Estimates from a network trained on simulations for known or invented materials

ML-r2SCAN run on glassy Zr20.7Lu19.1O41N19.3 (remark: a learned potential made the glass) finished: static k value = 22.6
ML-r2SCAN run on glassy Si-La-Ti-O (cation ratio Si:La:Ti = 67:17:16) (remark: a learned potential made the glass) finished: static k value = 8.4
ML-r2SCAN run on glassy Ga-doped HfO2 (23 cation % Ga) (remark: a learned potential made the glass) finished: static k value = 17.4
ML-r2SCAN run on glassy Si39.1La2.1O14.1N44.7 (remark: a learned potential made the glass) finished: static k value = 8.7
ML-r2SCAN run on glassy Sr-Te-O (cation ratio Sr:Te = 74:26) (remark: a learned potential made the glass) finished: static k value = 13.3
ML-r2SCAN run on glassy germanium-tellurium-sulfur (58 at.% Ge, 16 at.% Te and 26 at.% S) (remark: a learned potential made the glass) finished: static k value = 24.0
ML-r2SCAN run on amorphous Si53Al29Li11Ba7 oxide (remark: a learned potential made the glass) finished: static k value = 6.06
ML-r2SCAN run on glassy Ba-K-P-O (cation ratio Ba:K:P = 44:34:22) (remark: a learned potential made the glass) finished: static k value = 12.0
ML-r2SCAN run on glassy Si29.8Al8.5Bi4.3O14.3N43 (remark: a learned potential made the glass) finished: static k value = 9.8
ML-r2SCAN run on glassy Si31.4Hf6.4O35.5N26.7 (remark: a learned potential made the glass) finished: static k value = 7.8
ML-r2SCAN run on glassy Si:H (20 at.% H, density 2.326 g/cm³) (remark: a learned potential made the glass) finished: static k value = 15.5
ML-r2SCAN run on glassy germanium-antimony-selenium-sulfur (6 at.% Ge, 12 at.% Sb, 9 at.% Se and 73 at.% S) (remark: a learned potential made the glass) finished: static k value = 8.3